Crystal & Space group & Theory & Cell volume per atom [Å^3/atom] \\
\hline
Sc$_{3}$O$_{5}$ & Cmcm & ML-DFT (r2SCAN) & 11.8 \\